Values estimated by a neural network for real and hypothetical materials (not simulated directly).

We ran ML-r²SCAN on Mo₁₁LiO₂₄ in P2/m and found that its bulk elastic modulus is 192 GPa. When Ta₃Sc₄AsO₁₆ in I4₁/a is calculated with ML-r²SCAN, the high-frequency dielectric constant is 4.97. When TlY(SO4)2 in P-3m1 is calculated with ML-PBEsol, the shear modulus G is 14.1 GPa. We ran ML-r2SCAN+rVV10 on (TeO₂)₀.₈₅₄(Al₂O₃)₀.₀₅₉(TiO₂)₀.₀₆₅(Y₂O₃)₀.₀₂₂ glass (remark: a learned potential made the glass) and found that its Young modulus is 50.0 GPa.